ML-r2SCAN gives MgTeO4 (P2/c) a mean electron mass of 0.42 m_e.
ML-r2SCAN+rVV10 gives NbH10C4OS2Au3 (P1) a mean electron mass of 1.34 m_e.